Predictions of a model fitted to DFT for possibly hypothetical materials

| Formula | Symmetry | Theory | Cohesive energy [eV/atom] |
|---|---|---|---|
| LaMgSn2 | P4/n | ML-r²SCAN | 3.67 |
| La2Sc3Rh | R-3m | ML-r²SCAN | 4.51 |
| Na2Ba4O5 (sodium barium oxide) | R-3m | ML-r2SCAN+rVV10 | 4.76 |
| Cu2HgRuS4 | Amm2 | ML-r2SCAN+rVV10 | 3.77 |
| K3Cd2ZnF9 (potassium cadmium zinc fluoride) | P-3m1 | ML-r²SCAN | 3.65 |
| Li3NaGe4Se10 | C2/c | ML-r²SCAN | 3.28 |
| V-Ni-Pt compound V2NiPt8 | C2/m | ML-r²SCAN | 5.80 |
| TlMn3Ti2P3O17 | Pnma | ML-r²SCAN | 5.53 |
| PtTi3Se8 (platinum titanium selenide) | R-3m | ML-r2SCAN+rVV10 | 4.59 |
| La-Sr-Zn compound LaSrZn | I4mm | ML-r²SCAN | 2.54 |
| Rb2BiTaO6 | P4/mmm | ML-r²SCAN | 4.85 |
| C4H10N4Si | P2_1 | ML-r2SCAN+rVV10 | 4.30 |
| Ni2Ga21Zn5Al2Y6 | P-1 | ML-r²SCAN | 3.43 |
| Ti-Ta-Zr compound Ti4Ta2Zr | P-1 | ML-r²SCAN | 5.72 |
| Ga-Ir-Sn compound Ga7Ir6Sn23 | P-3m1 | ML-r²SCAN | 3.95 |
| Sr3CaSiN4 | P-1 | ML-r²SCAN | 4.57 |